Surrogate-model predictions

PrPt2 (111) on BaPd (010) was studied in ML-r2SCAN+rVV10, where its work of separation W_sep equals 1.77 J m-2. Within ML-r2SCAN+rVV10, SrNb2O6 (010) on BiFeO3 (11-20) is found to have a work of separation W_sep of 1.66 J m-2.